Estimates, from a fitted model

For each compound: ML-estimated characteristic Debye temperature [kelvins]; ML-estimated formation enthalpy [eV atom⁻¹]; ML-estimated hardness [gigapascals]; ML-estimated thermal conductivity κ [W/(cm K)]
YAgW2Si6: 467 -0.33 8.9 0.15
PtGa2Ge2: 297 -0.37 4.54 0.19
Sr3Nb2ZnO9: 401 -3.0 8.7 0.021
Pd3Zn2 (space group P63/mmc): 319 -0.52 3.65 0.9
B4MoSn2: 467 -0.12 10.3 0.29
ErAl1.97Ga0.03: 391 -0.53 4.44 0.16
GdSi3Au: 343 -0.50 5.7 0.20
LiC4.8N1.2: 463 0.07 6.1 0.16
Cs4Be2Lu3Cl17: 164 -2.4 1.04 0.0067
Nd2SiGa: 279 -0.78 4.48 0.048
HoCrGe3: 276 -0.47 5.4 0.041
Eu8Pd3S3Cl12O5: 217 -2.3 2.37 0.017